interface of In₀.₁₂₅Al₀.₃₁₂₅Ga₀.₅₆₂₅As with GaAs on GaAs(001) / ML-HSE06 + SOC / predicted band gap of GaAs: 1.30 eV
triclinic C₉H₁₀NO₁₂Pr in P-1, no. 2 / ML-r2SCAN+rVV10 shifted to the HSE06 gap / direct contribution to the absorption coefficient at 589 nm: 0.0 per μm
monoclinic Ba₂SrMgAl₂F₁₄ in C2/c, no. 15 / ML-DFT (r2SCAN) / elastic stiffness constant C13: 44 GPa
tetragonal MoTe₄ in P4/mmm, no. 123 / ML-r2SCAN+rVV10 / magnetic moment: 0.000 μB per atom
tetragonal Mg₂Cd₃TeS₄ in I-4m2, no. 119, v_{Te} center, in the growth that favours it most / ML-r2SCAN+rVV10 with HSE06 band edges (remark: further charges may be stable) / E_form at the VBM (q = -1): 2.17 eV
monoclinic Li₂La₂TbV₂S₂O₁₅ in P2₁/c, no. 14 / ML-r2SCAN+U (remark: 4f levels left out) / predicted smallest direct band-gap energy E_g,dir: 1.47 eV
Ta2InB in P63/mmc / ML-DFT (r2SCAN) / colour parameter L*: 73.2
cubic Y₆ZnAl in Fm-3m, no. 225 / ML-DFT (r2SCAN) / density of states at the Fermi level: 0.87 per eV per atom